Estimated by a model fitted to DFT

crystal; theory; remark; work of separation [J/m²]
Au(111) covered by YbIn(111); surrogate r2SCAN+rVV10; -; 2.5
monoclinic Al2O3(100) covered by YGe3(001); surrogate r2SCAN+rVV10; this method failed a lab check: work of separation; 0.5
LaZn(110) covered by Ti3AlC2(0001); surrogate r2SCAN+rVV10; -; 2.8
Cmcm CaTi2O4(001) on Cmcm ScSi(001); surrogate r2SCAN+rVV10; -; 1.5
NaRhO2(0001) covered by Pt(111); surrogate r2SCAN+rVV10; this method failed a lab check: work of separation; 1.3
TmTl(111) covered by Cu(100); surrogate r2SCAN+rVV10; -; 2.4
interface between V(110) and ScPO4(100); surrogate r2SCAN+rVV10; this method failed a lab check: a work of adhesion's change between two substrates; 1.3
Pr2O2S(0001) covered by Ag(110); surrogate r2SCAN+rVV10; this method failed a lab check: work of separation; 0.8
SiO2(101) [I-42d] covered by YPd3(111); surrogate r2SCAN+rVV10; this method failed a lab check: work of separation; 2.4
P-62m Pt2Ge(11-21) on C2/m TaSb2(001); surrogate r2SCAN+rVV10; -; 3.2
TaN(11-20) [P-62m] covered by Cr3Si(100); surrogate r2SCAN+rVV10; -; 3.1
Mo(110) covered by CuMnAs(001); surrogate r2SCAN+rVV10; -; 4.3
HfS3(001) covered by FeSi(110); surrogate r2SCAN+rVV10; -; 1
CuInO2(01-12) covered by Ti2N(210); surrogate r2SCAN+rVV10; this method failed a lab check: work of separation; 2.9
Y5Si3(0001) covered by ScPt(111); surrogate r2SCAN+rVV10; -; 3.2
LiPd(10-10) covered by Ti5Se4(110); surrogate r2SCAN+rVV10; -; 1.9